Surrogate-model predictions

P6/mmm AlB2(10-12) on P-3m1 Co2AlSi2(01-11) | surrogate r²SCAN+rVV10 | work of separation 2.5 J/m2
TiAl(101) (P4/mmm)/TiIr<sub>3</sub>(110) (Pm-3m) junction | surrogate r²SCAN+rVV10 | work of separation 5.1 J/m2
Pd(001)/B-terminated W<sub>2</sub>B(001) | surrogate r²SCAN+rVV10 (remark: this method has passed no lab check, and failed one on pairs that react) | work of separation 4.4 J/m2
Mo<sub>2</sub>B(001) (I4/mcm)/Yb(110) (Fm-3m) junction | surrogate r²SCAN+rVV10 | work of separation 2.3 J/m2